Estimated by a model fitted to DFT

Compound & Method & Remark & Separation work [J/m²] \\
\hline
P63/mmc CuS(0001) on P63/mmc Pt2Si3(0001) & ML-r²SCAN+rVV10 & - & 2.55 \\
In(110)/hexagonal CdSe(11-20) junction & ML-r²SCAN+rVV10 & this method failed a lab check: work of separation & 0.47 \\
Pnma IrSi(010) on Fm-3m Li2S(110) & ML-r²SCAN+rVV10 & this method failed a lab check: work of separation & 1.04 \\
monoclinic MoO2(10-1)/Ca(110) junction & ML-r²SCAN+rVV10 & - & 2.45 \\
FePt(100)/LaPt2(111) junction & ML-r²SCAN+rVV10 & - & 3.32 \\
TiRe(100)/LaRh(001) junction & ML-r²SCAN+rVV10 & - & 3.59 \\
Na2Se(111)/As2Se3(010) junction & ML-r²SCAN+rVV10 & - & 0.33 \\
SrPd5(10-10)/InPS4(100) junction & ML-r²SCAN+rVV10 & this method failed a lab check: work of separation & 1.89 \\
P-3m1 CaCd2P2(0001) on R-3 SbI3(0001) & ML-r²SCAN+rVV10 & - & 0.44 \\
R-3m LiPb(01-12) on P63/mmc Tc(10-10) & ML-r²SCAN+rVV10 & - & 2.28 \\
Mg2Ge(111)/hexagonal Si3N4(0001) junction & ML-r²SCAN+rVV10 & - & 2.24 \\
Pm-3n Mo3Ge(100) on P63/mmc Re(0001) & ML-r²SCAN+rVV10 & - & 4.61 \\